- amorphous Fe50Mo34Al11P5: ML-DFT-r2SCAN (remark: a learned potential made the glass; the modulus is about 15% above a fully relaxed glass's) E 152 GPa
- PdCrGeO6 (P42nm, no. 102), Ge–Cr antisite pair, charge: 0: ML-DFT-r2SCAN ΔE for site exchange of a nearby atom pair 0.04 eV
- Si16H8O2 (P-1, no. 2): ML-r2SCAN+rVV10 me* 0.61 m0
- Y7Mg3Ga6Ge4Ir3 (Pmmn, no. 59): ML-DFT-r2SCAN Drude plasma frequency 2.05 eV